{"compound": "rhombohedral Ag₃BiSb₃S₈", "space_group": "R3̄m", "method": "ML-r2SCAN", "universal anisotropy index (5G_V/GR + KV/KR − 6)": 0.55}
{"compound": "orthorhombic Ca₂LaRh₂", "space_group": "Pmmm", "method": "ML-r2SCAN", "universal anisotropy index (5G_V/GR + KV/KR − 6)": 0.74}
{"compound": "rhombohedral Ca₂Rh₇", "space_group": "R3̄m", "method": "ML-r2SCAN", "universal anisotropy index (5G_V/GR + KV/KR − 6)": 0.30}
{"compound": "rhombohedral Sc₂Nb₄Ge₅BiAs", "space_group": "R3m", "method": "ML-r2SCAN", "universal anisotropy index (5G_V/GR + KV/KR − 6)": 0.195}